A machine-learned model estimated all of the following values to approximate the stated functional; they are not calculations or measurements. Some random noise has been added.

System: the Ti interstitial at the interface that SiGe(001) forms with amorphous Ti0.6Zn0.4O1.6 (remark: an idealized interface; a learned potential made the glass); functional: ML-r2SCAN; segregation energy (dopant energy at the best interface site minus that inside the semiconductor): -3.7 eV.
The ML-r2SCAN prediction for the segregation energy (energy change on moving the dopant from inside the semiconductor to its most stable interface site) of a substitutional Mg atom at an interface site in the RuB2/Ge(001) stack (remark: an idealized interface) is -1.8 eV.
For a single Ru interstitial at the interface of ZrGe2 on Ge(111) (remark: an idealized interface), the ML-r2SCAN segregation energy (dopant energy at the best interface site minus that inside the semiconductor) is -3.27 eV.
With exchange and correlation described by ML-r2SCAN, the bulk-to-interface transfer energy (dopant energy at the best interface site minus that in the semiconductor) for the Al interstitial at the boundary between SiGe(110) and a film of Y3Si5 (AlB2 type with ordered vacancies) (remark: an idealized interface) is -2.1 eV.
Modelling Bi on a host lattice site sitting between the LaGe film and the SiGe(110) surface (remark: an idealized interface) with ML-r2SCAN, one finds that the segregation energy (dopant energy at the best interface site minus that inside the semiconductor) is -1.7 eV.
Evaluating the bulk-to-interface transfer energy (dopant energy at the best interface site minus that in the semiconductor) for Sn occupying one Si site at the buried interface of NiGa-covered SiGe(001) (remark: an idealized interface) with ML-r2SCAN gives -0.35 eV.
